A machine-learned model estimated all of the following values to approximate the stated functional; they are not calculations or measurements. Some random noise has been added.

ML-HSE06 binding energy of the complex (energy released on pairing) for neutral defects for the tin-niobium pair (Sn_La–Nb_i) in hexagonal La2O3: 2.0 eV.
If you need the binding energy (positive if they attract) (between neutral defects) for Mo on La's site next to vanadium on La's site in hexagonal La2O3 (P-3m1), ML-HSE06 gives -0.13 eV.
The table lists the ML-HSE06 binding energy (positive if they attract) (between neutral defects) for a complex of In at the Zn position and interstitial Ta in cubic zinc monoselenide as 0.85 eV.
The ML-HSE06 prediction for the binding energy (positive if they attract) (between neutral defects) of a missing Al atom complexed with As at the O position in rhombohedral perovskite AlLaO₃ is about 5.2 eV.
According to ML-HSE06, the binding energy (positive if they attract) (between neutral defects) for the W-H pair (W_i–H_O) in hexagonal lanthana (P-3m1, trigonal) equals 2.8 eV.
